| Compound | Space group | Method | Formation energy [eV per atom] |
|---|---|---|---|
| Fe7 Mo16 Ni7 | P3m1, no. 156 | ML-revTPSS | 0.0 |
| Cu9 Ga1 Sc3 Zn11 | Pbam, no. 55 | ML-r2SCAN meta-GGA | -0.2 |
| Sr2MgCl6 | P21/c | ML-r2SCAN meta-GGA | -2.6 |
| CoPt9In2 | P4/mmm | ML-r2SCAN meta-GGA | -0.3 |